| Compound | Space group | Case | Theory | Remark | Result |
|---|---|---|---|---|---|
| Rh<sub>3</sub>Er<sub>2</sub>Si (01-12) | R-3m | - | ML-RPBE | - | energy of nitrogen adsorption with the revised Perdew–Burke–Ernzerhof (RPBE) functional -0.73 eV |
| Hf<sub>7</sub>N<sub>8</sub> (11-2) | P-1 | - | ML-r²SCAN | - | work function Φ 2.19 eV |
| Mo(110)/CaWO<sub>4</sub>(001) (scheelite type) interface | - | - | ML-r2SCAN+rVV10 with HSE06 band edges | - | Φ<sub>Bn</sub> 1.26 eV |
| C2/c SrAl4O7(110) on I-43m Li3NbO4(100) | - | - | ML-r2SCAN+rVV10 with HSE06 band edges | - | E<sub>v</sub>(film) - E<sub>v</sub>(substrate) 0.43 eV |
| Ba<sub>x</sub>Pb<sub>1−x</sub>TiO<sub>3</sub> (x = 0.5)/SrHf<sub>x</sub>Sn<sub>1−x</sub>O<sub>3</sub> (x = 0.5), pseudomorphic on SrZr<sub>0.75</sub>Sn<sub>0.25</sub>O<sub>3</sub>(001) | - | - | an ML model of a dielectric-dependent hybrid+SOC | this method failed a lab check | E<sub>v</sub>(first layer) - E<sub>v</sub>(second layer) 1.41 eV |
| NiSi64 | R-3m | P on Si's site | an ML model of the study of a defect (r2SCAN, against HSE06's band edges) | further charges may be stable | ΔH<sub>f</sub> of the defect at E<sub>F</sub> = E<sub>VBM</sub> + E<sub>g</sub>/2 in its most favorable growth limit 0.38 eV |
| AlSnNb | Cmmm | - | ML-r²SCAN | - | estimated E<sub>gap</sub> 0.00 eV |
| film of orthorhombic In<sub>4</sub>Se<sub>3</sub>(010) on hexagonal CdS(10-10) | - | - | ML-r2SCAN+rVV10 with HSE06 band edges | - | E<sub>v</sub>(film) - E<sub>v</sub>(substrate) 1.54 eV |
| amorphous Ga<sub>31</sub>Si<sub>12</sub>Se<sub>57</sub> | - | - | ML-r2SCAN+D3 | a learned potential made the glass | form. energy -0.52 eV per atom |
| SRO327 (100) | P2/c | - | an ML model of the study of adsorption in HSE06+D4 (starting from r2SCAN's structures) | - | E<sub>ads</sub> of OH (HSE06+D4) 0.62 eV |
| amorphous Ge<sub>8</sub>As<sub>54</sub>Te<sub>22</sub>S<sub>16</sub> | - | - | ML-r2SCAN+D3 | a learned potential made the glass | estimated E<sub>gap</sub> (excl. tail states) 1.27 eV |
| TiAl(101)/ZnF<sub>2</sub>(100) (rutile type) interface | - | - | ML-r2SCAN+rVV10 | this method failed a lab check | interface separation energy 1.81 J/m^2 |
| ZnS0.5Te0.5/ZnSe0.9375Te0.0625 on Ge(110) | - | - | ML-HSE06+SOC | this method failed a lab check | E<sub>c</sub>(second layer) - E<sub>c</sub>(first layer) -0.34 eV |
| PdFe<sub>4</sub>Cr (311) | F-43m | - | ML-RPBE | - | CO adsorption energy (RPBE) -1.62 eV |
| PbTeS<sub>3</sub> | Pnma | - | ML-r2SCANh | - | formation energy from the elements -0.26 eV per atom |
| amorphous Ta53Ti28Si13Ba6 oxide | - | - | ML-r2SCAN+rVV10 | a learned potential made the glass | density 5.97 g/cm^3 |
| AlAsSeS<sub>3</sub> | P1 | - | ML-HSE06 | - | estimated E<sub>gap</sub> 2.29 eV |
| amorphous La<sub>74</sub>Si<sub>7</sub>P<sub>19</sub> | - | - | ML-r²SCAN | a learned potential made the glass; the modulus is about 15% above a fully relaxed glass's | Young's modulus 39.6 GPa |
| SrZr0.5Ti0.5O3/CaZr0.75Ti0.25O3 on SrSnO3(001) | - | - | an ML model of a dielectric-dependent hybrid+SOC | this method failed a lab check | E<sub>c</sub>(second layer) - E<sub>c</sub>(first layer) 0.15 eV |
| hexagonal BaAg<sub>5</sub>(10-10) on CdI2-type PdTe<sub>2</sub>(0001) | - | - | ML-r2SCAN+rVV10 | this method failed a lab check | work of separation per unit area 1.38 J/m^2 |
| Zn<sub>x</sub>Cd<sub>1−x</sub>Se (x = 0.5)/AlSb, pseudomorphic on AlSb(001) | - | - | ML-HSE06+SOC | this method failed a lab check | E<sub>c</sub>(second layer) - E<sub>c</sub>(first layer) 1.13 eV |
| GaB<sub>3</sub>C<sub>3</sub> | P2<sub>1</sub>/m | - | ML-r²SCAN | - | modulus of rigidity 77 GPa |
| YRu6Bi6 | P6/mmm | - | ML-GGA-PBEsol | - | bulk resistivity at room temperature 102 micro-ohm cm |
| Zn<sub>17</sub>Mn<sub>2</sub>Te<sub>12</sub>Se<sub>7</sub> | P-1 | temperature: 300 | ML-r2SCAN+rVV10 | - | isotopically pure average lattice thermal conductivity at 300 K (r2SCAN, BTE) 6.2 W/(m K) |
| amorphous 63ZrO<sub>2</sub>·13Ta<sub>2</sub>O<sub>5</sub>·13.7Li<sub>2</sub>O·10.3Nb<sub>2</sub>O<sub>5</sub> | - | - | ML-r2SCAN with HSE06's shift | a learned potential made the glass; this method failed a lab check | estimated optical band gap (Tauc) 4.57 eV |
| amorphous ZrO<sub>2</sub>–crystalline VAlC<sub>2</sub> interface, with 7 O/nm² at the interface | - | - | ML-r²SCAN | a learned potential made the glass | work per unit area to separate the interface without relaxation 3.55 J/m^2 |
| In<sub>x</sub>Ga<sub>1−x</sub>As (x = 0.375)/In<sub>0.375</sub>Al<sub>0.25</sub>Ga<sub>0.375</sub>As, pseudomorphic on InP(110) | - | - | ML-HSE06+SOC | this method failed a lab check | E<sub>v</sub>(first layer) - E<sub>v</sub>(second layer) 0.14 eV |
| In<sub>3</sub>Au<sub>3</sub>Pd<sub>2</sub> (100) | P1 | - | ML-r²SCAN | - | surface formation energy 0.86 J/m^2 |
| CuMgO₂ | #63 | - | ML-r2SCAN and HSE06 | - | static dielectric constant ε<sub>0</sub> 10.5 |
| Co(0001)/Zr-ended ZrB<sub>2</sub>(0001) (aluminium diboride type) interface | - | - | ML-r2SCAN+rVV10 | this method failed a lab check | interface separation energy 4.75 J/m^2 |
| amorphous Si<sub>0.65</sub>Al<sub>0.23</sub>Ta<sub>0.12</sub>O<sub>1.32</sub>N<sub>0.417</sub> | - | - | ML-r2SCAN+rVV10 | a learned potential made the glass | density 3.46 g/cm^3 |
| amorphous Ge<sub>8</sub>Si<sub>24</sub>Sb<sub>22</sub>Se<sub>46</sub> | - | - | ML-HSE06 | a learned potential made the glass | estimated E<sub>gap</sub> (excl. tail states) 1.87 eV |